Machine-learning estimates, not calculations

Calculations on a film of orthorhombic Ir2Si (010) on rhombohedral NdAlO3 (11-20) with ML-predicted r2SCAN+rVV10 (remark: this method failed a lab check: work of separation) yield a work of separation of 1.62 J/m².
Calculations on a film of cubic Ni3Ge (100) on orthorhombic SrCaSn (100) with ML-predicted r2SCAN+rVV10 (remark: this method failed a lab check: work of separation) yield a work of separation of 1.9 J/m².
Calculations on P42/mnm Ti2N(111) on R-3c AlF3(10-14) with ML-predicted r2SCAN+rVV10 (remark: this method failed a lab check: work of separation) yield a work of separation of 1.43 J/m².
Calculations on the Ir (111)/YTaO4 (−111) interface with ML-predicted r2SCAN+rVV10 (remark: this method failed a lab check: a work of adhesion's change between two substrates) yield a work of separation of 1.28 J/m².
With ML-predicted r2SCAN+rVV10, we obtain for Fm-3m ThO2(111) on Cmcm DyCl3(021) a work of separation of 0.5 J/m².
With ML-predicted r2SCAN+rVV10, we obtain for a film of orthorhombic Ti6Ge5 (010) on cubic GaP (110) (remark: this method failed a lab check: work of separation) a work of separation of 1.65 J/m².
With ML-predicted r2SCAN+rVV10, we obtain for the K (110)/CoSi2 (111) interface (remark: this method has passed no lab check, and failed one on pairs that react) a work of separation of 1.28 J/m².
Calculations on P4/mmm CoPt(001) on Pm-3m Na3OCl(110) with ML-predicted r2SCAN+rVV10 (remark: this method failed a lab check: work of separation) yield a work of separation of 0.67 J/m².
With ML-predicted r2SCAN+rVV10, we obtain for a film of hexagonal WC (10-11) on cubic ZrW2 (100) a work of separation of 4.98 J/m².
Calculations on a film of hexagonal WC (11-20) on cubic Ag (110) with ML-predicted r2SCAN+rVV10 yield a work of separation of 2.4 J/m².
Calculations on a film of cubic CoAl (100) on cubic ZnTe (110) with ML-predicted r2SCAN+rVV10 (remark: this method failed a lab check: work of separation) yield a work of separation of 2.48 J/m².
With ML-predicted r2SCAN+rVV10, we obtain for a film of tetragonal Ta3B2 (110) on cubic PtSn2 (110) a work of separation of 3.4 J/m².
With ML-predicted r2SCAN+rVV10, we obtain for a film of hexagonal CoSn (10-10) on orthorhombic FeB (001) a work of separation of 3.09 J/m².
With ML-predicted r2SCAN+rVV10, we obtain for a film of cubic YRh2 (100) on rhombohedral KPrO2 (10-14) (remark: this method failed a lab check: work of separation) a work of separation of 1.29 J/m².
Calculations on a film of cubic LaZn (110) on hexagonal Ru (0001) with ML-predicted r2SCAN+rVV10 yield a work of separation of 3.44 J/m².
Calculations on Im-3m W(111) on Pm-3m TiTc(110) with ML-predicted r2SCAN+rVV10 yield a work of separation of 4.85 J/m².